Sr3SiO5(101) covered by Yb(111) | ML-r2SCAN+rVV10 (remark: this method failed a lab check) | work of separation: 1.52 J/m²
I4/m Hf5Te4(100) on F-43m InP(110) | ML-r2SCAN+rVV10 (remark: this method failed a lab check) | work of separation: 0.59 J/m²